Every entry in this file is a machine-learned estimate of what the listed functional would return, not a calculated or measured result. Some random noise has been added.

According to ML-estimated DFT-HSE06, the complex binding energy for neutral defects (isolated defects minus complex) for a sulfur–carbon defect pair (S<sub>O</sub>–C<sub>O</sub>) in Cu<sub>2</sub>O (dicopper oxide) (Pn-3m) equals 0.1 eV.
Density functional theory with ML-estimated DFT-HSE06 puts the binding energy (positive if they attract) (between neutral defects) for a vacancy of In next to interstitial Pt in bixbyite In2O3 (Ia-3) at about 8.3 eV.
The table lists the ML-estimated DFT-HSE06 pairing energy (neutral pair from neutral constituents, energy cost of separating the pair) for O on Sb's site next to interstitial Ag in zinc-blende GaSb (F-43m) as 1.26 eV.
The predicted dopant segregation energy for one vanadium atom in an interstitial position at an interface site in the ScRh$_{3}$/Si (110) stack (remark: an idealized interface), using ML-estimated DFT-r2SCAN, is -2.5 eV.
Q: What is the ML-estimated DFT-r2SCAN minimum segregation energy (interface minus semiconductor interior, at the most favourable site) for amorphous Sc$_{0.9}$Al$_{0.1}$O$_{1.5}$ on Si (001) with one H atom in an interstitial position at the interface (remark: an idealized interface; a learned potential made the glass)? A: -0.3 eV.
Density functional theory with ML-estimated DFT-HSE06 puts the capture energy (drop in energy on adding one neutral interstitial to the neutral cluster) for the vacancy-centred N4V cluster in germanium (Ge) after capturing interstitial W at 3.50 eV.
At the ML-estimated DFT-HSE06 level, the pairing energy (isolated neutral defects minus neutral pair, positive if bound) for the nearest-neighbour configuration of F on the S sublattice and a single Fe adatom in ML WS$_{2}$ is about 2.06 eV.
The ML-estimated DFT-HSE06 data give the binding energy of the complex for neutral defects (positive if bound) for the Ni_i–Ca_Ti pair in rutile (O2Ti) as 3.78 eV.
For the interface between RuAl (110) and W-terminated WC (0001) (tungsten carbide structure) containing 4.8 C atoms per square nanometre (remark: this method has passed no lab check, and failed one on pairs that react), the work of separation (relaxed separated slabs minus the joined interface, per unit area, with the impurity on its preferred side) expected from ML-estimated r²SCAN+rVV10 is 4.8 J m⁻².
The ML-estimated DFT-HSE06 value of the association energy (> 0 is attractive) for neutral defects for an interstitial Cl atom adjacent to an interstitial Mo atom (Clᵢ–Moᵢ) in cuprite (Cu₂O) is 2.15 eV.
For the pair binding energy (isolated defects minus complex) for neutral pair from neutral constituents of Br at the O position adjacent to Cr at the Sn position (Br_O–Cr_Sn) in cassiterite (tin dioxide), ML-estimated DFT-HSE06 yields about 2.92 eV.
For the Sb-Zr pair (SbB–ZrB) in zinc-blende BN, the ML-estimated DFT-HSE06 pair binding energy (> 0 is attractive) for neutral defects is -0.12 eV.
Here the interfacial dopant segregation energy for Zr at an interstitial site at an interface site in the HfGe$_{2}$/Si (001) stack (remark: an idealized interface) is given by ML-estimated DFT-r2SCAN as about -2.0 eV.
The predicted association energy for neutral defects (> 0 is attractive) for Cu on Ge's site next to interstitial B in diamond-cubic Ge (Fd-3m), using ML-estimated DFT-HSE06, is about 2.62 eV.
